ML estimates for known or invented materials (not first-principles results):

Crystal, Functional, Remark, Effective work function [eV]
a-HfO2/HfSi interface, ML-r²SCAN, a learned potential made the glass; this method failed a lab check, 3.6
Ta3I on amorphous Al2O3, ML-r²SCAN, a learned potential made the glass; this method failed a lab check, 4.0
"a-Al2O3/Pt3Ru interface, with 4.5 O/nm² at the interface", ML-r²SCAN, a learned potential made the glass; this method failed a lab check, 6.1
crystalline Ta3Ti on amorphous HfO2 with 2 O/nm² between them, ML-r²SCAN, a learned potential made the glass; this method failed a lab check, 3.8
crystalline Ca3Os on amorphous ZrO2, ML-r²SCAN, a learned potential made the glass; this method failed a lab check, 3.5
a-HfO2/largely disordered Hf3Ca interface, ML-r²SCAN, a learned potential made the glass; this method failed a lab check, 3.4
"a-Al2O3/crystalline Sc3HfC4 interface, with 4.5 O/nm² at the interface", ML-r²SCAN, a learned potential made the glass; this method failed a lab check, 3.5
BaZr on amorphous Al2O3, ML-r²SCAN, a learned potential made the glass; this method failed a lab check, 3.3
a-HfSiO4/PdSc interface, ML-r²SCAN, a learned potential made the glass; this method failed a lab check, 3.8
a-ZrO2/crystalline TaAlC2 interface, ML-r²SCAN, a learned potential made the glass; this method failed a lab check, 4.4
largely disordered AlBa on amorphous SiO2, ML-r²SCAN, a learned potential made the glass; this method failed a lab check, 2.8
a-Al2O3/Ca3Mn interface, ML-r²SCAN, a learned potential made the glass; this method failed a lab check, 3.3
crystalline NbAlN2 on amorphous HfSiO4 with 4.5 O/nm² between them, ML-r²SCAN, a learned potential made the glass; this method failed a lab check, 4.6
a-HfSiO4/ReSi interface, ML-r²SCAN, a learned potential made the glass; this method failed a lab check, 4.4
Re3Lu on amorphous ZrO2 with 7 O/nm² between them, ML-r²SCAN, a learned potential made the glass; this method failed a lab check, 3.8
largely disordered IrTi on amorphous SiO2, ML-r²SCAN, a learned potential made the glass; this method failed a lab check, 4.0
a-HfO2/crystalline RuZr interface, ML-r²SCAN, a learned potential made the glass; this method failed a lab check, 3.7
a-HfO2/crystalline Hf3CuN4 interface, ML-r²SCAN, a learned potential made the glass; this method failed a lab check, 3.9
"a-Al2O3/Cd3Tl interface, with 7 O/nm² at the interface", ML-r²SCAN, a learned potential made the glass; this method failed a lab check, 5.2
a-ZrO2/crystalline HfBaN2 interface, ML-r²SCAN, a learned potential made the glass; this method failed a lab check, 3.6
a-Al2O3/crystalline W3Os interface, ML-r²SCAN, a learned potential made the glass; this method failed a lab check, 4.6
a-ZrO2/largely disordered HfTa interface, ML-r²SCAN, a learned potential made the glass; this method failed a lab check, 3.6
"a-HfSiO4/crystalline NbZnN2 interface, with 7 O/nm² at the interface", ML-r²SCAN, a learned potential made the glass; this method failed a lab check, 5.6
Cd3Pd on amorphous ZrO2 with 7 O/nm² between them, ML-r²SCAN, a learned potential made the glass; this method failed a lab check, 5.3